Ca6MgIn5 [Cmmm, orthorhombic] was studied in ML-DFT (LDA), where its shear modulus μ equals 23.1 GPa.

NaCrTe2 [Fd-3m, cubic] was studied in ML-r2SCAN+rVV10, where its shear modulus μ equals 26.5 GPa.